Surrogate-model predictions for possibly hypothetical materials:

La2HfZn3Ni2Ag6 (space group No. 65) was studied in ML-r2SCAN, where its predicted bandgap equals 0.0 eV.

Within ML-r2SCAN with hybrid band edges, a film of amorphous Sc0.9Ti0.1O1.55 on gallium nitride (remark: a learned potential made the glass; this method failed a lab check) is found to have a conduction band offset (Sc0.9Ti0.1O1.55 minus GaN) of 1.5 eV.

Fm-3m K2SiF6(110) on I41/amd HfSiO4(101) was studied in ML-r2SCAN+rVV10 with HSE06 band edges, where its valence band step from HfSiO4 to K2SiF6 equals -3.2 eV.

Within ML-r2SCAN+rVV10 with HSE06 band edges, the trigonal silicon nitride (10-10)/cubic boron phosphide (110) heterojunction is found to have a valence band step from BP to Si3N4 of -1.6 eV.